Machine-learning estimates, not calculations

formula; space group; system; method; remark; result
zincblende zinc telluride; -; V_Zn-mediated Si_Zn diffusion, 2- charge state; ML-estimated DFT (r2SCAN); -; migration barrier 1.56 eV
zinc-blende GaSb; F-43m; P on Ga's site next to a vacancy of Sb; estimated hybrid DFT (HSE06); -; E_b (> 0 is attractive) for neutral pair from neutral constituents 1.26 eV
molybdenite (moly disulfide); P63/mmc, #194; In at the Mo position next to an interstitial C atom; ML-predicted hybrid DFT (HSE06); -; E_b (> 0 is attractive) for (In_Mo–C_i)[0] formed from In_Mo[−1] + C_i[+1] 1.81 eV
hexagonal lanthanum sesquioxide; -; interstitial As diffusion, 1+ charge state; ML-estimated hybrid DFT (HSE06); -; migration barrier 1.08 eV
fluorite-type calcium difluoride; -; interstitial Sn diffusion, 2+ charge state; ML-hybrid DFT (HSE06); -; migration barrier 1.63 eV
wurtzite gallium mononitride; P63mc, #186; Ge at the Ga position next to an interstitial Fe atom; surrogate hybrid DFT (HSE06); shallow levels aren't counted; ε(+2/+1) − E_v 2.11 eV
cubic zinc monosulfide; -; missing S atom next to an interstitial Cu atom; ML-hybrid DFT (HSE06); shallow levels aren't counted; ε(+1/0) − E_v 2.61 eV
alpha-quartz silicon(IV) oxide; P3221, #154; Ca at the Si position next to Zn at the Si position; estimated hybrid DFT (HSE06); -; E_b (> 0 is attractive) for neutral pair from neutral constituents 2.95 eV
beta-gallium sesquioxide; C2/m, #12; F at the O position next to an interstitial Fe atom; ML-estimated hybrid DFT (HSE06); shallow levels aren't counted; ε(+2/+1) − E_v 3.19 eV
diamond cubic elemental silicon; -; substitutional Ag dopant next to a substitutional Au dopant; surrogate hybrid DFT (HSE06); -; E_b (> 0 is attractive) for Fermi level at the conduction band minimum 1.43 eV
rutile tin(IV) oxide; P42/mnm, #136; P at the O position next to an interstitial H atom; ML-predicted hybrid DFT (HSE06); -; E_b (> 0 is attractive) for (P_O–H_i)[+6] formed from P_O[+5] + H_i[+1] -1.38 eV
wurtzite beryllium monoxide; -; C at the O position next to a missing Be atom; surrogate hybrid DFT (HSE06); shallow levels aren't counted; ε(0/−1) − E_v 4.14 eV
zincblende aluminium arsenide; F-43m, #216; Ca at the Al position next to Cd at the Al position; estimated hybrid DFT (HSE06); -; E_b (> 0 is attractive) for (Ca_Al–Cd_Al)[−1] formed from Ca_Al[0] + Cd_Al[−1] 0.07 eV
tungstenite (tungsten(IV) sulfide); P63/mmc, #194; N at the S position next to P at the W position; ML-hybrid DFT (HSE06); shallow levels aren't counted; ε(−1/−2) − E_v 0.8 eV
4H-carborundum; P63mc, #186; Pd at the C position next to an interstitial Fe atom; ML-estimated hybrid DFT (HSE06); -; E_b (> 0 is attractive) for neutral pair from neutral constituents 1.77 eV
ordered Hf0.5Zr0.5O2; Pc, #7; Ag at the Zr position next to Sr at the Zr position, an ordered alloy; ML-estimated hybrid DFT (HSE06); -; E_b (> 0 is attractive) for (Ag_Zr–Sr_Zr)[0] formed from Ag_Zr[0] + Sr_Zr[0] 0.97 eV